# Values estimated by a neural network for possibly hypothetical materials (not first-principles results)

According to ML-r2SCAN and r2SCAN+rVV10, CaMo3Se4 (#2) has a reflectance R (hν < E_g) of 0.30. According to ML-HSE06 hybrid DFT, AgVF4 (#12) has a reflectance R (hν < E_g) of 0.056. At the ML-r2SCAN meta-GGA level, Bi2(SeO4)(WO3)2 (#15) shows a reflectance R (hν < E_g) of 0.16. According to ML-HSE06 hybrid DFT, RaMnS2 (#63) has a reflectance R (hν < E_g) of 0.15. According to ML-HSE06 hybrid DFT, IrAsTe (#198) has a reflectance R (hν < E_g) of 0.36. At the ML-r2SCAN meta-GGA level, Mg4TeSe2S (R3m) shows a reflectance R (hν < E_g) of 0.12. According to ML-r2SCAN meta-GGA, MgInGaSe2S2 (#1) has a reflectance R (hν < E_g) of 0.16. According to ML-HSE06 hybrid DFT, CsAgS (#63) has a reflectance R (hν < E_g) of 0.11. At the ML-r2SCAN meta-GGA level, Hf2ZrSiO8 (#121) shows a reflectance R (hν < E_g) of 0.13. According to ML-HSE06 hybrid DFT, Y2FeVO7 (Imma) has a reflectance R (hν < E_g) of 0.16. According to ML-r2SCAN meta-GGA, Ca3As6O6N8 (P-3) has a reflectance R (hν < E_g) of 0.12. According to ML-HSE06 hybrid DFT, cubic perovskite TlMnF3 has a reflectance R (hν < E_g) of 0.07.